# Estimates from a network trained on simulations for known or invented materials (not simulated directly)

When Zr2Ga2Se5O17 in P-4m2 is calculated with ML-HSE06, the predicted VBM–CBM gap is 5.34 eV. When the (101) surface of BaMnPF in P4/nmm (from the bulk band edges) is calculated with ML-r2SCAN, the ionization potential is 3.86 eV. We ran ML-r2SCAN+rVV10 on a-AsSbTeSe (atomic ratio As:Sb:Te:Se = 11:73:10:6) (remark: a learned potential made the glass) and found that its Young modulus is 29.5 GPa. When Mg substituting for Ga (Mg_Ga) in ordered Ga0.875Al0.125As in F-43m, #216 is calculated with ML-r2SCAN with HSE06 band edges (remark: further charges may be stable), the ε(-1/0) − Ev is 0.02 eV.